a-Se-Ba-B (30 at.% Ba and 7 at.% B, balance Se) by ML-r²SCAN with HSE06's shift (remark: a learned potential made the glass; this method failed a lab check) -> estimated Tauc gap 2.16 eV